Calculated results with some random noise added

zinc-blende GaAs in F-43m, copper substitutional on gallium adjacent to a silicon substitutional on gallium | approximate HSE06 | complex binding energy (neutral defects, energy cost of separating the pair): 1.82 eV
ordered Hf0.5Zr0.5O2 in Pc, lanthanum substitutional on zirconium adjacent to a scandium substitutional on hafnium, alloy in an ordered configuration | approximate HSE06 | complex binding energy ((La_{Zr}–Sc_{Hf})^{×} from La_{Zr}^{×} + Sc_{Hf}^{×}, energy cost of separating the pair): 1.25 eV